Machine-learning estimates, not calculations

Formula	Functional	Remark	Result
cubic Rb$_{2}$TeCl$_{6}$(110)/cubic RbAu(110) interface	ML-predicted r2SCAN+rVV10	-	interface separation energy 0.29 J/m²
tetragonal Pd$_{4}$S(001)/bcc Cs(110) interface	ML-predicted r2SCAN+rVV10	-	interface separation energy 1.72 J/m²
fcc Rh(100)/cubic Fe(100) interface	ML-predicted r2SCAN+rVV10	-	interface separation energy 4.83 J/m²
V(110) on top of HfSi(111)	ML-predicted r2SCAN+rVV10	this method has passed no lab check, and failed one on pairs that react	work of interfacial separation per unit area 4.13 J/m²
Pm-3m YbIn(110) on Pm-3m HfIr3(111)	ML-predicted r2SCAN+rVV10	-	interface separation energy 3.15 J/m²
P-3m1 Ta2C(0001) on Pm-3m LaMg(110)	ML-predicted r2SCAN+rVV10	-	interface separation energy 2.93 J/m²
P63/mmc Hf2S(10-12) on Pnma Ni2Ge(100)	ML-predicted r2SCAN+rVV10	-	interface separation energy 3.7 J/m²
trigonal HfSe$_{2}$(0001)/anti-Ruddlesden-Popper Ca$_{4}$P$_{2}$O(101) interface	ML-predicted r2SCAN+rVV10	-	interface separation energy 0.58 J/m²
rhombohedral HgIn(01-12)/hexagonal NbN(10-10) interface	ML-predicted r2SCAN+rVV10	-	interface separation energy 1.08 J/m²
Pnma K2SO4(100) on P63/mmc BN(0001)	ML-predicted r2SCAN+rVV10	-	interface separation energy 0.22 J/m²
C2/m TaTe2(20-1) on P63/mmc AlTi4N3(0001)	ML-predicted r2SCAN+rVV10	-	interface separation energy 2.09 J/m²
zircon-type HfSiO$_{4}$(110)/orthorhombic ThSe$_{2}$(100) interface	ML-predicted r2SCAN+rVV10	-	interface separation energy 0.75 J/m²
cubic VN(100)/anti-PbCl2-type Cs$_{2}$S(100) interface	ML-predicted r2SCAN+rVV10	this method failed a lab check: work of separation	interface separation energy 0.35 J/m²
B2 VTc(110)/orthorhombic BaCu$_{2}$Se$_{2}$(100) interface	ML-predicted r2SCAN+rVV10	this method failed a lab check: work of separation	interface separation energy 2.74 J/m²
rhombohedral Bi(0001)/rhombohedral Ge$_{4}$As$_{2}$Te$_{7}$(0001) interface	ML-predicted r2SCAN+rVV10	this method failed a lab check: work of separation	interface separation energy 0.31 J/m²
Cmcm TiSi2(001) on Cmcm SrSn(010)	ML-predicted r2SCAN+rVV10	-	interface separation energy 0.99 J/m²